crystal & symmetry & case & method & remark & result \\
\hline
Sr$_{27}$CrIr$_{17}$ & #1 & (001) surface & ML-r2SCAN & - & surface energy γ 0.54 J/m² \\
NaSbO3/BiAl0.25Sc0.75O3 on SrTiO3(001) & - & - & an ML model of a dielectric-dependent hybrid with spin–orbit coupling & this method failed a lab check & valence band offset ΔE$_{v}$ (positive if lower in the second layer) -1.72 eV \\
TiIrPdAl & #216 & Ir vacancy diffusion, path: the easiest & ML-r2SCAN on a learned potential's paths & - & migration barrier 2.32 eV \\
Ba$_{2}$SnS$_{4}$ & #62 & (111) surface, from the bulk band edges & ML-r2SCAN+rVV10 & - & ionisation energy 5.09 eV \\
Mg$_{6}$SbPN$_{2}$ & #225 & - & ML-HSE06 with spin-orbit coupling where it matters, averaged at 300 K, over all directions & - & avg. m$_{h}$* at the HSE06 level 0.45 m0 \\
Al$_{4}$SiO$_{4}$ & #36 & neutral O vacancy defect (VO), O-rich conditions & ML-r2SCAN & - & formation energy E$_{f}$ 6.10 eV \\
SnSe$_{2}$ monolayer on a NiSi$_{2}$(110) electrode & - & - & ML-r2SCAN+rVV10 & - & unrelaxed work of adhesion 0.51 J/m² \\
amorphous Ga45W21Ag20Zr14 oxide & - & - & ML-r2SCAN+rVV10 & a learned potential made the glass & density (d) 5.96 g/cm^3 \\
diamond(110)/V$_{3}$Ir interface & - & - & ML-r2SCAN with HSE06 band edges & this method failed a lab check & electron barrier height 4.21 eV \\
Bi$_{3}$CuH$_{6}$ & #2 & (1$\bar{1}$0) surface, from the bulk band edges & ML-r2SCAN & - & ionisation energy 4.35 eV \\
Ca2Mg4Si3 & P63/mmc & (0001) surface & ML-r2SCAN & - & work function 2.31 eV \\
CrMoO$_{4}$F & #70 & - & ML-r2SCAN+U & - & average electron effective mass 2.29 m0 \\
MgGeP2 & I-42d & Si on P's site, in the growth that favours it most & ML-r2SCAN with HSE06 band edges & further charges may be stable & defect formation enthalpy with the Fermi energy at midgap 2.11 eV \\
MnYGa & #194 & (10$\bar{1}$2) surface & ML-r2SCAN & - & work function 3.53 eV \\
SrZrTeSe$_{6}$ & #146 & - & ML-r2SCAN & - & bulk modulus B 26.6 GPa \\
Ac$_{2}$ScInO$_{6}$ & #14 & (001) surface & ML-r2SCAN & - & surface energy γ 1.25 J/m² \\
Ba$_{3}$W$_{2}$O$_{9}$ & #167 & vanadium dopant on a W site & ML-r2SCAN with HSE06 band edges & further charges may be stable & trap level E$_{t}$ − E$_{v}$ (0/-1) 1.31 eV \\
AsPO$_{4}$ & #11 & (100) surface & ML-r2SCAN+rVV10 & - & ionisation energy 8.30 eV \\
a-Si$_{0.7}$Mg$_{0.26}$Sc$_{0.04}$O$_{1.72}$ & - & - & an ML model of a learned potential & - & mass per unit volume 2.41 g/cm^3 \\
TiB & #62 & neutral B vacancy defect (VB), B-rich conditions & ML-r2SCAN & - & formation energy E$_{f}$ 3.30 eV \\
SnFeLi4O6 & R3m & - & ML-r2SCAN & - & bulk modulus B 107 GPa \\
amorphous Si68N32 oxide & - & - & ML-r2SCAN & a learned potential made the glass & static relative permittivity ε$_{r}$ 4.65 \\
amorphous N54Si46 at 2.775 g/cm³ & - & - & ML-r2SCAN & a learned potential made the glass & static relative permittivity ε$_{r}$ 8.8 \\
C$_{13}$H$_{8}$Br$_{2}$ClN$_{3}$O$_{2}$ & #2 & - & ML-r2SCAN+rVV10 & - & hole mass 6.6 m0 \\
BaMg$_{2}$As$_{2}$(10$\bar{1}$1) [P$\bar{3}$m1]/K$_{2}$Pt(111) [Fm$\bar{3}$m] interface & - & - & ML-r2SCAN+rVV10 with HSE06 band edges & - & valence band offset ΔE$_{v}$ (positive if lower in the substrate) 0.71 eV \\
SrMg$_{2}$Sb$_{2}$(0001) [P$\bar{3}$m1]/Pd$_{2}$B(010) [Pnnm] & - & - & ML-r2SCAN+rVV10 & this method failed a lab check & work of separation 1.84 J/m² \\
CdZnTe$_{2}$(001)/PdH interface & - & - & ML-r2SCAN & - & energy per unit interface area 0.21 J/m² \\
Zr & #194 & Mn in dilute solid solution & ML-r2SCAN & - & dissolution energy from the elemental solute 0.36 eV \\
monolayer WSe2 on Hf(10-10) & - & - & ML-r2SCAN+rVV10 with HSE06 band edges & this method failed a lab check & electron barrier height 0.76 eV \\
MgCdSi$_{2}$As$_{4}$ & #82 & - & ML-r2SCAN+rVV10 & - & modulus of rigidity 33.2 GPa \\
amorphous Sb29Ga22Te29Se20 & - & - & ML-r2SCAN+rVV10 & a learned potential made the glass & formation energy -0.23 eV atom⁻¹ \\
a-Ga$_{24}$N$_{26}$Sb$_{4}$Te$_{46}$ & - & - & an ML model of a learned potential & - & mass per unit volume 5.12 g/cm^3 \\